tellurium dioxide (101) with a tungsten mononitride (10$\bar{1}$2) overlayer by ML-r2SCAN+rVV10 with HSE06 band edges (remark: this method failed a lab check) -> Φ$_{Bn}$ 1.71 eV
a-Se-Sb-As (34 at.% Sb and 20 at.% As, balance Se) by ML-r2SCAN+D3 (remark: a learned potential made the glass) -> energy of formation -0.09 eV per atom
SnCF$_8$ in Pc, no. 7, F interstitial by ML-DD-RSH-CAM (remark: further charges may be stable) -> acceptor level (0/1-) above E$_v$ 5.69 eV
Ca$_2$TiO$_4$ in Pnma, no. 62, Ti interstitial by ML-r2SCAN with HSE06 band edges (remark: further charges may be stable) -> donor level (1+/0) above E$_v$ 5.06 eV
LaTeSbO in P4/nmm by ML-r²SCAN -> bulk modulus K 49.8 GPa
a-Se-In-Ge (36 at.% In and 16 at.% Ge, balance Se) by ML-r2SCAN+rVV10 (remark: a learned potential made the glass) -> E-modulus 35.4 GPa
C$_{21}$H$_{13}$BaNF$_4$ in P2$_1$/m, no. 11 by ML-r2SCAN+rVV10 -> estimated E$_g$ 2.45 eV
ML molybdenum disulfide–a-La$_{0.6}$Be$_{0.4}$O$_{1.3}$ interface by ML-r2SCAN with hybrid band edges (remark: a learned potential made the glass; this method failed a lab check) -> conduction band offset (insulator relative to the semiconductor) 3.81 eV
InP0.5625Sb0.4375/Hg0.4375Zn0.125Mg0.4375Se on GaSb(001) by ML-HSE06+SOC (remark: this method failed a lab check) -> electron barrier from the first layer into the second layer -0.17 eV
La$_6$Zn$_2$O$_6$Te$_2$Se$_3$ in Imm2, no. 44, S-on-Se substitution by an ML model of the study of a defect (r2SCAN, against HSE06's band edges, with one trapped carrier's self-interaction removed) (remark: further charges may be stable) -> ΔH$_f$ of the defect at E$_F$ = E$_{VBM}$ + E$_g$/2 in its most favorable growth limit 0.05 eV
Ta$_2$Ga$_3$Co$_3$B$_6$O$_{23}$ (01$\bar{1}$2) surface in R$\bar{3}$, no. 148, from the bulk band edges by ML-HSE -> E$_{vac}$ − E$_{VBM}$ 9.05 eV
Rh$_3$Zr–a-ZrO$_2$ interface by ML-r²SCAN (remark: a learned potential made the glass; this method failed a lab check) -> Φ$_m$,eff 4.37 eV
calcium stannate–Bi$_{0.5}$La$_{0.5}$ScO$_3$ heterointerface grown on PbHf$_{0.75}$Ti$_{0.25}$O$_3$(001) by an ML model of a dielectric-dependent hybrid+SOC (remark: this method failed a lab check) -> electron barrier from the first layer into the second layer 0.75 eV
NaLu$_2$Al$_2$OsO$_9$ in I4$_1$/acd, no. 142, O interstitial by ML-r2SCAN with HSE06 band edges (remark: further charges may be stable) -> donor level (1+/0) above E$_v$ 0.66 eV
Y$_5$Os$_4$Ag in P4/mmm, no. 123, Ag–Os antisite pair, charge: 0 by ML-r²SCAN -> energy cost of swapping two nearby atoms -0.09 eV
CdGd$_2$Ge$_4$O$_{12}$ (112) surface in P4/nbm, no. 125 by ML-r²SCAN -> E$_{vac}$ − E$_{VBM}$ 6.55 eV
a-B-Co-W (44 at.% Co and 8 at.% W, balance B) by ML-r²SCAN (remark: a learned potential made the glass; the modulus is about 15% above a fully relaxed glass's) -> E-modulus 238 GPa
antimony telluride (0001) with an iron(110) overlayer by ML-r2SCAN+rVV10 with HSE06 band edges (remark: this method failed a lab check) -> Φ$_{Bn}$ -0.22 eV
Y$_2$Rh$_4$Ge$_3$Bi in P$\bar{4}$m2, no. 115 by ML-r²SCAN -> estimated E$_g$ 0.00 eV
BiMoO$_4$ in Pnc2, no. 30 by ML-HSE -> rigidity modulus 45.9 GPa
Zr$_2$Ni/InGaP$_2$(001) contact by ML-r²SCAN -> interface energy per unit area -1.18 J/m²
AlCu–a-ZrO$_2$ interface, with 7 O/nm² at the interface by ML-r²SCAN (remark: a learned potential made the glass; this method failed a lab check) -> Φ$_m$,eff 3.78 eV
SrSn$_{0.5}$Hf$_{0.5}$O$_3$–BaSn$_{0.25}$Hf$_{0.75}$O$_3$ heterointerface grown on KTaO$_3$(001) by an ML model of a dielectric-dependent hybrid+SOC (remark: this method failed a lab check) -> electron barrier from the first layer into the second layer -0.38 eV
Nb$_2$Ag$_3$Pt$_9$Rh$_{18}$Au$_4$ in P4/mmm, no. 123, migration of the Pt vacancy, path: the easiest by ML-r2SCAN on a learned potential's paths -> migration barrier 1.78 eV